These calculated values have been blurred a little, so none is exact

Task: estimate the approximate HSE06 result for the N_O-Ti_Hf complex in HfO2 (space group Pca21).
Answer: binding energy of the pair in charge state -1 -0.07 eV